Estimated by a model fitted to DFT

Crystal	Case	Theory	Association energy (isolated defects minus complex) for Fermi level in the middle of the gap [eV]
monoclinic HfO$_2$	La-for-Hf substitution neighboring a Be interstitial	ML-predicted HSE	0.7